These calculated values have been blurred a little, so none is exact.

Note that the approximate r2SCAN meta-GGA barrier to migration along, but not necessarily only along, [1 1 0] for migration of the Cl_O–V_O pair in rhombohedral lanthanum aluminum oxide (R3̄c, no. 167, singly positive) (remark: The final single points moved r2SCAN's barrier by +0.20 eV, so it depends on the k-points, or on which electronic state a run finds) is about 3.63 eV.
Note that the approximate HSE06 hybrid DFT E_bind for neutral defects (isolated defects minus complex) for Be on B's site next to N on B's site in h-BN (P63/mmc) is 2.6 eV.
According to approximate r²SCAN+rVV10 with HSE06 band edges, the conduction band offset (film relative to the substrate) for P-3m1 SrZn2As2(10-11) on P-4m2 AlGaAs2(100) [zincblende (110)] equals -0.02 eV.
Next is the silicon-tungsten pair (Si_Hf–W_Hf) in hafnium zirconate (Pc, no. 7, atomically ordered alloy) (remark: some electrons of Si_Hf–W_Hf(-3) may be the host's own), where approximate HSE06 hybrid DFT puts the metastable (2-/3-) thermodynamic transition level below the conduction band edge at about 0.64 eV.
Property: metastable (2-/3-) thermodynamic transition level below the conduction band edge; system: the gallium-gallium pair (Ga_Hf–Ga_Hf) in hafnium zirconate (Pc, no. 7, atomically ordered alloy); approximate HSE06 hybrid DFT value: 0.52 eV.
Applied to interstitial O in α-quartz SiO2 (P3221), approximate HSE06 hybrid DFT gives the (-/2-) thermodynamic transition level above the valence band edge as about 4.5 eV.
Estimated E_bind for neutral defects (isolated defects minus complex) for F on O's site next to Ti on Hf's site in HfO2 (Pca21) (approximate HSE06 hybrid DFT): 2.62 eV.
With the approximate dielectric-dependent hybrid+SOC functional, the conduction band offset (second layer relative to the first layer) for β-Ga₂O₃/β-Al₀.₇₅In₀.₂₅GaO₃, strained to β-Al₀.₅In₀.₂₅Ga₁.₂₅O₃ (001) works out to 0.0 eV.
